According to ML-r2SCAN meta-GGA, NbReRu$_2$Pt$_6$ (#174) has a predicted bandgap energy of 0.00 eV.

According to ML-r2SCAN meta-GGA, SrCa4Zn6P3 (Pnma) has a predicted bandgap energy of 0.00 eV.

According to ML-r2SCAN meta-GGA, Ta3Ti23N22 (P42/mcm) has a predicted bandgap energy of 0.00 eV.

According to ML-r2SCAN meta-GGA, Cu5Ge2Se (R-3m) has a predicted bandgap energy of 0.00 eV.